Machine-learning estimates, not calculations

Calculations on a Na_i interstitial beside Zn at a Si site in diamond cubic Si [Fd-3m] with ML-predicted HSE06 yield a Fermi-level-dependent binding energy at the conduction band's bottom of 1.12 eV. With ML-estimated HSE06 hybrid DFT, we obtain for the vanadium interstitial next to the N interstitial in baddeleyite-type HfO2 a binding energy (positive if they attract) (N_i(-1) + vanadium_i(0) → N_i–vanadium_i(-1)) of 2.02 eV. With surrogate HSE06, we obtain for the 1NN complex of Se at a site normally held by Si with Al substituting for Si in 3C-SiC [F-43m] a binding energy (positive if they attract) (Al_Si(-1) + Se_Si(+1) → Al_Si–Se_Si(0)) of 0.55 eV. Calculations on substitutional sulfur on the oxygen sublattice next to a manganese atom at an interstitial site in β-Ga2O3 with ML-HSE06 (remark: shallow levels aren't counted) yield a transition level above valence band (+2/+1) of 2.55 eV. With ML-estimated HSE06, we obtain for the C_O-Y_Sn complex in alpha-SnO [P4/nmm] a binding energy with pair and constituents neutral of 0.07 eV. With ML-HSE06, we obtain for one Ca atom in place of a host In atom immediately neighbouring the Fe interstitial in CuAu-type InGaAs2 (an ordered alloy) a binding energy (positive if they attract) (Ca_In(-1) + Fe_i(+1) + h⁺ → Ca_In–Fe_i(+1)) of 0.49 eV. With ML-estimated HSE06, we obtain for a single Si atom replacing Sb immediately neighbouring the Cl_Sb substitutional defect in zinc-blende GaSb a binding energy (positive if they attract) (Cl_Sb(+2) + Si_Sb(-1) → Cl_Sb–Si_Sb(+1)) of 0.41 eV. With ML-predicted HSE06, we obtain for the Ag_Sc-Zn_Sc complex in cubic Sc2O3 (remark: shallow levels aren't counted) a location of ε(-2/-3) above the valence band edge of 2.37 eV.